Formula; Symmetry; Functional; Free-carrier plasma energy without interband screening [eV]
Nb2Cr4Ge3C3; No. 15; ML-r²SCAN; 2.2
Sr2Pd3Ge; No. 166; ML-r²SCAN; 4.3
Sc4PdAu2Al; R-3m; ML-r²SCAN; 4.1
TiFeIrGa; F-43m; ML-r²SCAN; 1.4
TmAl6Ni6Sn3Hg5; P-3m1; ML-r²SCAN; 5.2
BaIn5O8; No. 216; ML-r²SCAN; 2.4
La5Ir4Zn; No. 123; ML-r²SCAN; 3.3
Y2SnSe; No. 141; ML-r²SCAN; 2.1
Y2SnPd2PtRh2; No. 160; ML-r²SCAN; 4.1
Eu2MoP4Pd8Rh; I4/mmm; ML-r²SCAN; 2.8
Mo2PdNi3; No. 194; ML-r²SCAN; 3.5
Ta8RhPd2; No. 12; ML-r²SCAN; 3.4